Estimates for ideal, clean interfaces

Within estimated r²SCAN+rVV10, Sb(0001) on CaF2(110) (fluorite structure) (remark: this method failed a lab check: a work of adhesion's change between two substrates) is found to have an interfacial cleavage energy of 0.26 J m⁻².
the Ba3SnO (100) (Pm-3m)/TmOI (001) (P4/nmm) interface was studied in estimated r²SCAN+rVV10 (remark: this method failed a lab check: work of separation), where its work of separation (WoS) equals 0.91 J m⁻².
Within estimated r²SCAN+rVV10, the W5Si3 (110) (I4/mcm)/LaPt2 (111) (Fd-3m) interface is found to have a work of separation (WoS) of 3.05 J m⁻².
Within estimated r²SCAN+rVV10, P4/nmm BiOBr(001) on P4/nmm PbClF(001) is found to have a work of separation (WoS) of 0.41 J m⁻².
Within estimated r²SCAN+rVV10, the CoGa (110) (Pm-3m)/OsP2 (010) (Pnnm) interface (remark: this method failed a lab check: work of separation) is found to have a work of separation (WoS) of 2.87 J m⁻².
Within estimated r²SCAN+rVV10, Pm-3m CoAl(110) on I41/amd Mo2N(001) is found to have a work of separation (WoS) of 3.38 J m⁻².
the CuAlTe2 (110) (I-42d)/Cs2O (0001) (R-3m) interface was studied in estimated r²SCAN+rVV10, where its work of separation (WoS) equals 0.33 J m⁻².
the CoSn (20-21) (P6/mmm)/Lu (0001) (P63/mmc) interface was studied in estimated r²SCAN+rVV10, where its work of separation (WoS) equals 3.2 J m⁻².